Properties predicted by machine learning for possibly hypothetical materials:

Task: estimate the ML-DFT-r2SCAN result for triclinic Ba20FeSi7Bi4 [P-1].
Answer: bulk modulus 22 GPa

Q: What does ML-DFT-r2SCAN give for Y2ThB2N4 [Immm]?
A: The bulk modulus is 186 GPa.

Task: estimate the ML-r2SCAN+rVV10 result for orthorhombic CdIn2SiN4 [Pmn21].
Answer: bulk modulus 165 GPa

Q: What does ML-DFT-r2SCAN give for trigonal Pt6Au5Bi [P31m]?
A: The bulk modulus is 182 GPa.

Q: What does ML-r2SCAN+rVV10 give for C18H12Br2N2Pd [P-1]?
A: The bulk modulus is 13 GPa.

Q: What does ML-DFT-r2SCAN give for monoclinic BaPoO3 [P21/m]?
A: The bulk modulus is 51 GPa.

Q: What does ML-r2SCAN+rVV10 give for triclinic Pr2B4O8IBr [P1]?
A: The bulk modulus is 60 GPa.

Q: What does ML-DFT-r2SCAN give for tetragonal Li5FrTi2O7 [P-4m2]?
A: The bulk modulus is 67 GPa.